| Formula | Space group | System | Method | WF [eV] |
|---|---|---|---|---|
| MnFe4SiB2 | I4/mcm | (102) surface | ML-r2SCAN | 4.6 |
| TaSiW (101) surface | P4/nmm | - | ML-r2SCAN | 4.5 |